Surrogate-model predictions

crystal & space group & system & method & result \\
\hline
4H-SiC & P63mc & Y on Si's site next to interstitial O & surrogate DFT-HSE06 & binding energy (energy released on pairing) for Y(Si)[0] + O(i)[0] -> (Y(Si)-O(i))[0] 1.25 eV \\
baddeleyite (ZrO2) & - & potassium-sodium pair (K(i)–Na(i)) & ML-estimated DFT-HSE06 & binding energy (energy released on pairing) for K(i)[-1] + Na(i)[+1] -> (K(i)-Na(i))[0] 0.54 eV \\
beta-Ga2O3 & - & tin-tellurium pair (Sn(Ga)–Te(O)) & ML-DFT-HSE06 & binding energy (energy released on pairing) for Sn(Ga)[+1] + Te(O)[+2] -> (Sn(Ga)-Te(O))[+3] -0.98 eV \\
anatase (TiO2) & - & boron-vacancy pair (B(Ti)–V(Ti)) & ML-estimated DFT-HSE06 & binding energy (energy released on pairing) for B(Ti)[-1] + V(Ti)[0] -> (B(Ti)-V(Ti))[-1] 0.66 eV \\
α-Al2O3 & - & lithium-hydrogen pair (Li(Al)–H(i)) & ML-DFT-HSE06 & binding energy (energy released on pairing) for Li(Al)[-2] + H(i)[+1] -> (Li(Al)-H(i))[-1] 1.7 eV \\
tungstenite (WS2) & P63/mmc, No. 194 & lithium-magnesium pair (Li(W)–Mg(W)) & ML-estimated DFT-HSE06 & binding energy (energy released on pairing) for Li(W)[-1] + Mg(W)[-1] -> (Li(W)-Mg(W))[-2] 1 eV \\
rhombohedral LaAlO3 & R-3c & Re on La's site next to interstitial H & ML-predicted DFT-HSE06 & binding energy (energy released on pairing) for Re(La)[+4] + H(i)[+1] -> (Re(La)-H(i))[+5] 0.12 eV \\
Ge & - & nitrogen-niobium pair (N(Ge)–Nb(Ge)) & estimated DFT-HSE06 & binding energy (energy released on pairing) for N(Ge)[-1] + Nb(Ge)[+1] -> (N(Ge)-Nb(Ge))[0] 1.56 eV \\
rutile GeO2 & - & complex formed by a nickel interstitial defect and a vanadium interstitial defect & ML-DFT-HSE06 & binding energy (energy released on pairing) for Ni(i)[+1] + vanadium(i)[+1] -> (Ni(i)-vanadium(i))[+2] 0.35 eV \\
wurtzite GaN & P63mc & C on N's site next to Sr on Ga's site & estimated DFT-HSE06 & binding energy (energy released on pairing) for neutral pair from neutral constituents 0.84 eV \\
m-HfO2 & - & complex formed by an aluminum dopant on a hafnium site and a vanadium interstitial defect & estimated DFT-HSE06 & binding energy (energy released on pairing) for Al(Hf)[-1] + vanadium(i)[0] -> (Al(Hf)-vanadium(i))[-1] 0.66 eV \\
h-BN & - & lithium-fluorine pair (Li(B)–F(i)) & ML-estimated DFT-HSE06 & binding energy (energy released on pairing) for neutral pair from neutral constituents 3.13 eV \\